## monoclinic ScPt8P2 [C2/m, No. 12]
ML-DFT (r2SCAN) results
bulk modulus: 212 GPa

## orthorhombic ordered AgGe0.5Si0.5Se2 [Pmn21, No. 31]
ML-r²SCAN+rVV10 results
bulk modulus: 44.1 GPa

## cubic Ho4Ir7Ge6 [Im-3m, No. 229]
ML-DFT (r2SCAN) results
bulk modulus: 177 GPa

## monoclinic Ca2Sn3O8 [Cm, No. 8]
ML-r²SCAN+rVV10 results
bulk modulus: 119 GPa

## orthorhombic Ti2MoN4 [Pnnm, No. 58]
ML-DFT (r2SCAN) results
bulk modulus: 275 GPa

## NaAc3NiO6 [R-3c]
ML-DFT (r2SCAN) results
bulk modulus: 115 GPa

## tetragonal MgBe3Se4 [I-42m, No. 121]
ML-DFT (r2SCAN) results
bulk modulus: 71 GPa

## Al7In7As10Se6 [C2/c]
ML-r²SCAN+rVV10 results
bulk modulus: 47.7 GPa